# Learned estimates of DFT results for known or invented materials (not simulated directly)

Within ML-r2SCAN, CdZnS₂ in Pna2₁ is found to have an unsigned hydrostatic piezo coefficient d_h of 0.46 pC/N.